Machine-learning estimates, not calculations

[ML-predicted HSE06] Si (Fd-3m), Fe migration by the interstitial mechanism, diamond-cubic, charge +2: long-range migration barrier = 0.84 eV
[surrogate r2SCAN] GaP (F-43m), diffusing Sb interstitials carrying total charge +1, zinc-blende: rate-limiting migration barrier = 0.89 eV
[ML-HSE06] monoclinic ZrO2, complex of a single K interstitial and an empty Zr lattice site at nearest-neighbour separation (remark: shallow levels aren't counted): depth of the +1/-1 level below the CBM = 3.6 eV
[estimated r2SCAN] SiC (P63mc), migration of interstitial Ba, 4H, charge +2: rate-limiting migration barrier = 2.35 eV
[ML-estimated HSE06] α-Ge, Si replacing a Ge atom beside a Se atom occupying a Ge site: binding energy (Fermi level at the conduction band's bottom) = 0 eV
[ML-r2SCAN] ZnSe, In interstitial in the +1 charge state, zinc-blende: kinetic barrier to long-range diffusion = 0.94 eV
[ML-HSE06] α-Al2O3, Lu_Al substitutional defect next to the Co_i defect: neutral complex dissociation energy = 0.53 eV
[surrogate HSE06] InGaZnO4 (P2/m), Cr interstitial beside a Ta_In substitution, an ordered alloy (remark: shallow levels aren't counted): transition level above valence band (+5/+4) = 0.83 eV